crystal & space group & method & ρ$_0$ × λ [×10⁻¹⁶ Ω m²] \\
\hline
CaMnP2 & Pnma & ML-r2SCAN meta-GGA & 55.8 \\